Properties predicted by machine learning for possibly hypothetical materials (not simulated directly)

[ML-r2SCAN+rVV10] RbGdSeS (R3m, No. 160): ε(0) = 11.5
[ML-DFT-r2SCAN] NaCa3TlRe2O14 (I-43d, No. 220): ε(0) = 12.5
[ML-DFT-r2SCAN] ThZrAs2P2O14 (R3, No. 146): ε(0) = 9.2
[ML-r2SCAN+U and HSE06] Rb8Y2O7 (P21/c, No. 14): ε(0) = 8.9
[ML-r2SCAN+U, with HSE06's ε∞] krausite (KFe(SO4)2·H2O): ε(0) = 7.2
[ML-r2SCAN+U and HSE06] Co2V2O7 (P21/c): ε(0) = 9.4
[ML-r2SCAN and r2SCAN+rVV10] ordered GaAs0.8P0.2 (P21, No. 4): ε(0) = 12.7
[ML-DFT-r2SCAN] WIBrO2 (Cc): ε(0) = 15.2
[ML-DFT-r2SCAN] CsCuHfS3 (P21/m, No. 11): ε(0) = 15.1
[ML-r2SCAN+U and HSE06] WOF3 (P212121, No. 19): ε(0) = 9.1
[ML-DFT-HSE06] LiAlTe2 (I-42d, No. 122): ε(0) = 7.6
[ML-DFT-r2SCAN] Sr4MgGa2Si3O14 (P1): ε(0) = 8.8
[ML-DFT (LDA)] NaLaScTaO6 (Pc, No. 7): ε(0) = 33.1
[ML-r2SCAN and r2SCAN+rVV10] C7H12NO5P (P-1, No. 2): ε(0) = 4.04
[ML-r2SCAN and r2SCAN+rVV10] BaAg2GeOS3 (P1): ε(0) = 11.4
[ML-DFT-r2SCAN] wurtz-stannite Ag2CdSiS4: ε(0) = 8.8
[ML-DFT-r2SCAN] SrAg2O2 (I41/amd): ε(0) = 19.4
[ML-r2SCAN and r2SCAN+rVV10] Lu2TiS5 (Pccm, No. 49): ε(0) = 22.1
[ML-r2SCAN0] K7BaNaCa7P8 (C2): ε(0) = 12.1
[ML-DFT-HSE06] Na2Ge12O25 (P1): ε(0) = 9.8
[ML-DFT-HSE06] Y2ZrNi2O7 (Fm-3m, No. 225): ε(0) = 25.2
[ML-r2SCAN and r2SCAN+rVV10] Ba2HfTe4 (P21/m, No. 11): ε(0) = 11.7
[ML-r2SCAN+rVV10 and HSE06] VAu2S2O6F6 (P-1, No. 2): ε(0) = 5.30
[ML-DFT-r2SCAN] GaSbO4 (P2/c, No. 13): ε(0) = 12.5
[ML-DFT-r2SCAN] Rb2Ca2Po2O7 (Pnn2, No. 34): ε(0) = 11.8
[ML-r2SCAN and HSE06] MnS (F-43m, No. 216): ε(0) = 7.7
[ML-r2SCAN+U and PBEsol+U] YTi3Al4O12 (C2, No. 5): ε(0) = 16.4
[ML-r2SCAN+U] AlAsO4 (P-1, No. 2): ε(0) = 7.2
[ML-DFT-r2SCAN] Sr4Ti5Hg2Pd2O20 (P-3, No. 147): ε(0) = 40.9
[ML-r2SCAN+U and HSE06] Rb9Mg7O21 (R-3c, No. 167): ε(0) = 7.4
[ML-r2SCAN and HSE06] LiMgW3O9F3 (P1, No. 1): ε(0) = 13.9
[ML-B3LYP] Zn2SiSe4 (I-42m, No. 121): ε(0) = 8.6